ML-r2SCAN meta-GGA gives tetragonal NpB2N2 in P4/mbm a bulk modulus B_0 of 202 GPa.
ML-r2SCAN meta-GGA predicts that cubic Li3Mn4FePd3TiGe4 in P-43m has a bulk modulus B_0 of 109 GPa.
ML-r2SCAN meta-GGA gives orthorhombic In3GaO6 (indium gallium oxide) in Pnma a bulk modulus B_0 of 175 GPa.
ML-r2SCAN meta-GGA gives NiGa3 in Cmcm a bulk modulus B_0 of 107 GPa.
ML-r2SCAN+rVV10 predicts that ScPdAgIn in F-43m has a bulk modulus B_0 of 118 GPa.
ML-r2SCAN+U predicts that monoclinic intermetallic BaCaFe4La7 in Cc has a bulk modulus B_0 of 24 GPa.
ML-r2SCAN meta-GGA predicts that monoclinic calcium pentahydridoaluminate (CaAlH5) in P2_1/c has a bulk modulus B_0 of 47 GPa.
ML-r2SCAN meta-GGA predicts that orthorhombic intermetallic Rh2IrNi2 in Immm has a bulk modulus B_0 of 266 GPa.
ML-r2SCAN+rVV10 gives tetragonal Cs3Pa2Se5F2 in I4/mmm a bulk modulus B_0 of 35 GPa.
ML-r2SCAN meta-GGA predicts that trigonal intermetallic Ti3Cu4Ga2 in P-3m1 has a bulk modulus B_0 of 141 GPa.
ML-DFT (PBEsol) gives monoclinic intermetallic Y5Ni2In in C2/m a bulk modulus B_0 of 59 GPa.
ML-r2SCAN meta-GGA gives Sn7SiO4 in P-4 a bulk modulus B_0 of 34 GPa.
ML-r2SCAN meta-GGA gives monoclinic intermetallic Y8CoGa2 in C2/m a bulk modulus B_0 of 51 GPa.
ML-DFT (PBEsol) gives RuFeSi in F-43m a bulk modulus B_0 of 230 GPa.
ML-r2SCAN meta-GGA predicts that triclinic FeCu4Ni18Ge (iron copper nickel germanide) in P-1 has a bulk modulus B_0 of 206 GPa.
ML-r2SCAN meta-GGA predicts that rhombohedral Ti10Ta5C12 (titanium tantalum carbide) in R3 has a bulk modulus B_0 of 246 GPa.
ML-r2SCAN meta-GGA gives orthorhombic intermetallic MgGa3Au2 in Cmmm a bulk modulus B_0 of 84 GPa.
ML-r2SCAN meta-GGA gives Ac2Ti3O9 in P-3m1 a bulk modulus B_0 of 199 GPa.
ML-r2SCAN meta-GGA predicts that orthorhombic intermetallic BaLaNi in Cmcm has a bulk modulus B_0 of 15 GPa.
ML-r2SCAN meta-GGA gives tetragonal Zn12Ag3B4Rh4Au9 in P4/mmm a bulk modulus B_0 of 143 GPa.
ML-r2SCAN+U predicts that La16ZnNi7Ir8O48 in P42/mnm has a bulk modulus B_0 of 173 GPa.
ML-r2SCAN+rVV10 predicts that monoclinic BaIn8Cu4Te4As6P2 in C2/c has a bulk modulus B_0 of 57 GPa.
ML-r2SCAN meta-GGA gives rhombohedral AlZr4S8 (aluminum zirconium sulfide) in R-3m a bulk modulus B_0 of 59 GPa.
ML-r2SCAN meta-GGA predicts that hexagonal lithium tetrasilicate (Li2Si4O9) in P6_3/m has a bulk modulus B_0 of 107 GPa.